Estimates, from a fitted model

ML-estimated volume per atom [LuTe₃] = 28.2 Å³ per atom